Calculated results with some random noise added

Formula, Space group, System, Method, Energy released by the reaction O_N(+1) + O_N(+1) → O_N–O_N(+2) [eV]
wurtzite GaN, P63mc, one O atom in place of a host N atom and O occupying one N site side by side, approximate HSE06, -0.43